Estimates for ideal, clean interfaces

ML-estimated r2SCAN+rVV10 run on CoGa3 (111) with a PtGe (101) overlayer finished: work of separation = 2.3 J/m2